Q: What does ML-r²SCAN give for orthorhombic intermetallic RuIr2Ga4Bi in Pnn2, no. 34?
A: The estimated energy gap is 0.00 eV.

Q: What does ML-r²SCAN give for HfTiRe in Imma?
A: The estimated energy gap is 0.00 eV.

Task: estimate the ML-r²SCAN result for Sr2NbPt9 in P4/mmm.
Answer: estimated energy gap 0.00 eV

Q: What does ML-r2SCAN+rVV10 give for Ta2SbO6F in Imma?
A: The estimated energy gap is 2.46 eV.

Task: estimate the ML-r2SCAN+rVV10 result for triclinic Ga2In2RaBaSe8 in P-1, no. 2.
Answer: estimated energy gap 2.08 eV

Q: What does ML-r²SCAN give for hexagonal vanadium molybdenum nitride V2MoN3 in P-6m2, no. 187?
A: The estimated energy gap is 0.00 eV.

Task: estimate the ML-r²SCAN result for tetragonal intermetallic LaAg2Sn2 in I4/mmm, no. 139.
Answer: estimated energy gap 0.00 eV

Q: What does ML-r²SCAN give for orthorhombic intermetallic Zr3Ir3Ga in Cmcm, no. 63?
A: The estimated energy gap is 0.00 eV.